Estimated by a model fitted to DFT

ML-predicted r2SCAN+rVV10 run on film of GaP(110) (F-43m) on K3Bi(0001) (P63/mmc) finished: W_sep = 0.6 J/m2
ML-predicted r2SCAN+rVV10 run on Fd-3m LaRh2(110) on Pm-3m TbHg(110) finished: W_sep = 3.1 J/m2
ML-predicted r2SCAN+rVV10 run on C2/m TaSb2(001) on P63/mmc ZrNi3(10-10) finished: W_sep = 3.8 J/m2
ML-predicted r2SCAN+rVV10 run on film of Ta2C(0001) (P-3m1) on AuSn(0001) (P63/mmc) finished: W_sep = 3.5 J/m2
ML-predicted r2SCAN+rVV10 run on film of TiB(101) (Pnma) on Hf5Te4(110) (I4/m) finished: W_sep = 2.1 J/m2
ML-predicted r2SCAN+rVV10 run on film of AuSn(10-11) (P63/mmc) on TiB(210) (Pnma) finished: W_sep = 2.6 J/m2
ML-predicted r2SCAN+rVV10 run on Mg(0001) coating on PdSi(111) (remark: this method has passed no lab check, and failed one on pairs that react) finished: W_sep = 2.1 J/m2
ML-predicted r2SCAN+rVV10 run on Pm-3m YPt3(110) on Fm-3m NdSe(100) finished: W_sep = 2.8 J/m2